formula; method; remark; result
GaAs0.625Sb0.375/Al0.5625Ga0.4375As on GaSb(001); ML-HSE06 with spin–orbit coupling; this method failed a lab check; conduction band offset Ec(Al0.5625Ga0.4375As) − Ec(GaAs0.625Sb0.375) 0.37 eV
GaAs0.25P0.75/GaP heterojunction, coherently strained to (001)-oriented GaAs0.375P0.625; ML-HSE06 with spin–orbit coupling; this method failed a lab check; conduction band offset Ec(GaP) − Ec(GaAs0.25P0.75) -0.13 eV
Hg0.3125Zn0.6875Se/GaAs0.625Sb0.375 heterojunction, coherently strained to (001)-oriented In0.25Ga0.75As; ML-HSE06 with spin–orbit coupling; this method failed a lab check; conduction band offset Ec(GaAs0.625Sb0.375) − Ec(Hg0.3125Zn0.6875Se) 0.48 eV
CdSe/InAs on InP(001); ML-HSE06 with spin–orbit coupling; this method failed a lab check; conduction band offset Ec(InAs) − Ec(CdSe) -0.15 eV
ZnSe0.9375Te0.0625/GaP heterojunction, coherently strained to (001)-oriented GaAs0.375P0.625; ML-HSE06 with spin–orbit coupling; this method failed a lab check; conduction band offset Ec(GaP) − Ec(ZnSe0.9375Te0.0625) 0.05 eV
AlAs0.6875P0.3125/In0.25Al0.75As0.3125P0.6875 heterojunction, coherently strained to (001)-oriented In0.5Al0.5As; ML-HSE06 with spin–orbit coupling; this method failed a lab check; conduction band offset Ec(In0.25Al0.75As0.3125P0.6875) − Ec(AlAs0.6875P0.3125) 0.07 eV
AlAs0.1875Sb0.8125/Al0.75Ga0.25As0.5Sb0.5 on GaSb(001); ML-HSE06 with spin–orbit coupling; this method failed a lab check; conduction band offset Ec(Al0.75Ga0.25As0.5Sb0.5) − Ec(AlAs0.1875Sb0.8125) -0.18 eV
GaSb/Hg0.1875Cd0.8125Se on GaSb(001); ML-HSE06 with spin–orbit coupling; this method failed a lab check; conduction band offset Ec(Hg0.1875Cd0.8125Se) − Ec(GaSb) -0.80 eV
In0.5Ga0.5As/Hg0.5625Zn0.25Mg0.1875S heterojunction, coherently strained to (001)-oriented GaSb; ML-HSE06 with spin–orbit coupling; this method failed a lab check; conduction band offset Ec(Hg0.5625Zn0.25Mg0.1875S) − Ec(In0.5Ga0.5As) -0.01 eV
Cd0.0625Mg0.9375Se0.9375Te0.0625/GaAs0.25Sb0.75 on InP(001); ML-HSE06 with spin–orbit coupling; this method failed a lab check; conduction band offset Ec(GaAs0.25Sb0.75) − Ec(Cd0.0625Mg0.9375Se0.9375Te0.0625) -0.26 eV
Zn0.375Cd0.625Se/Hg0.4375Mg0.5625S0.1875Se0.8125 heterojunction, coherently strained to (001)-oriented Zn0.875Cd0.125Te; ML-HSE06 with spin–orbit coupling; this method failed a lab check; conduction band offset Ec(Hg0.4375Mg0.5625S0.1875Se0.8125) − Ec(Zn0.375Cd0.625Se) -0.12 eV
In0.125Al0.125Ga0.75As/GaAs0.5625Sb0.4375 heterojunction, coherently strained to (110)-oriented Cd0.625Mg0.375S; ML-HSE06 with spin–orbit coupling; this method failed a lab check; conduction band offset Ec(GaAs0.5625Sb0.4375) − Ec(In0.125Al0.125Ga0.75As) 0.28 eV
In0.6875Al0.25Ga0.0625P/In0.125Al0.875As heterojunction, coherently strained to (001)-oriented GaAs; ML-HSE06 with spin–orbit coupling; this method failed a lab check; conduction band offset Ec(In0.125Al0.875As) − Ec(In0.6875Al0.25Ga0.0625P) -0.04 eV
InP0.4375Sb0.5625/Al0.3125Ga0.6875As0.25Sb0.75 heterojunction, coherently strained to (001)-oriented InP; ML-HSE06 with spin–orbit coupling; this method failed a lab check; conduction band offset Ec(Al0.3125Ga0.6875As0.25Sb0.75) − Ec(InP0.4375Sb0.5625) 0.57 eV
In0.6875Al0.3125As0.5625Sb0.4375/In0.1875Al0.6875Ga0.125As heterojunction, coherently strained to (110)-oriented AlAs0.125Sb0.875; ML-HSE06 with spin–orbit coupling; this method failed a lab check; conduction band offset Ec(In0.1875Al0.6875Ga0.125As) − Ec(In0.6875Al0.3125As0.5625Sb0.4375) -0.04 eV
AlAs0.375Sb0.625/In0.1875Al0.25Ga0.5625P heterojunction, coherently strained to (001)-oriented InP; ML-HSE06 with spin–orbit coupling; this method failed a lab check; conduction band offset Ec(In0.1875Al0.25Ga0.5625P) − Ec(AlAs0.375Sb0.625) -0.38 eV
Cd0.5Mg0.5S0.5Se0.5/In0.4375Ga0.5625As0.875P0.125 heterojunction, coherently strained to (001)-oriented ZnSe; ML-HSE06 with spin–orbit coupling; this method failed a lab check; conduction band offset Ec(In0.4375Ga0.5625As0.875P0.125) − Ec(Cd0.5Mg0.5S0.5Se0.5) -0.17 eV
CdSe0.75Te0.25/In0.3125Ga0.6875As heterojunction, coherently strained to (001)-oriented AlAs0.5Sb0.5; ML-HSE06 with spin–orbit coupling; this method failed a lab check; conduction band offset Ec(In0.3125Ga0.6875As) − Ec(CdSe0.75Te0.25) -0.08 eV
In0.9375Al0.0625Sb/InSb heterojunction, coherently strained to (001)-oriented InAs; ML-HSE06 with spin–orbit coupling; this method failed a lab check; conduction band offset Ec(InSb) − Ec(In0.9375Al0.0625Sb) -0.07 eV
GaAs0.6875Sb0.3125/Al0.625Ga0.375As0.3125Sb0.6875 heterojunction, coherently strained to (001)-oriented Al0.125Ga0.875Sb; ML-HSE06 with spin–orbit coupling; this method failed a lab check; conduction band offset Ec(Al0.625Ga0.375As0.3125Sb0.6875) − Ec(GaAs0.6875Sb0.3125) 0.88 eV
MgS0.1875Se0.8125/Hg0.5Mg0.5S heterojunction, coherently strained to (001)-oriented InP; ML-HSE06 with spin–orbit coupling; this method failed a lab check; conduction band offset Ec(Hg0.5Mg0.5S) − Ec(MgS0.1875Se0.8125) -1.29 eV
In0.4375Ga0.5625P/GaP heterojunction, coherently strained to (001)-oriented In0.3125Ga0.6875P; ML-HSE06 with spin–orbit coupling; this method failed a lab check; conduction band offset Ec(GaP) − Ec(In0.4375Ga0.5625P) -0.16 eV
CdSe/Hg0.375Zn0.625S heterojunction, coherently strained to (110)-oriented CdTe; ML-HSE06 with spin–orbit coupling; this method failed a lab check; conduction band offset Ec(Hg0.375Zn0.625S) − Ec(CdSe) -0.46 eV
AlSb/Al0.6875Ga0.3125As0.6875Sb0.3125 heterojunction, coherently strained to (001)-oriented InP; ML-HSE06 with spin–orbit coupling; this method failed a lab check; conduction band offset Ec(Al0.6875Ga0.3125As0.6875Sb0.3125) − Ec(AlSb) 0.04 eV